Estimated by a model fitted to DFT

formula; functional; remark; W_sep [J/m2]
Cmcm NiB(111) on P-3m1 Pr2O2S(0001); surrogate r2SCAN+rVV10; this method failed a lab check: work of separation; 1.22
TaSi2(10-10) on a Si(110) substrate; surrogate r2SCAN+rVV10; this method failed a lab check: work of separation; 2.9
R-3m PtCoO2(01-12) on P63mc InN(11-20); surrogate r2SCAN+rVV10; this method failed a lab check: work of separation; 1.89
Mg(10-11) on a TaO2(100) substrate; surrogate r2SCAN+rVV10; -; 1.2
MgTe2(100) on a Rb2CaH4(001) substrate; surrogate r2SCAN+rVV10; -; 0.22
CuZn(110)/Sc2O3(110) (bixbyite structure); surrogate r2SCAN+rVV10; this method failed a lab check: a work of adhesion's change between two substrates; 0.94
Ag(001) on Na2O(111) (antifluorite structure); surrogate r2SCAN+rVV10; this method failed a lab check: a work of adhesion's change between two substrates; 0.54
MoSi2(001) on a SrSe(100) substrate; surrogate r2SCAN+rVV10; this method failed a lab check: work of separation; 0.77
Pm-3m TbZn(110) on P4/mmm NbRu(111); surrogate r2SCAN+rVV10; -; 3.73
P6/mmm BaAg5(0001) on F-43m InP(110); surrogate r2SCAN+rVV10; this method failed a lab check: work of separation; 1.26
Ni2B(110) on a Ni3Sn4(001) substrate; surrogate r2SCAN+rVV10; -; 3.16
Pt3Ge2(100) on a Co2Si(001) substrate; surrogate r2SCAN+rVV10; -; 3.57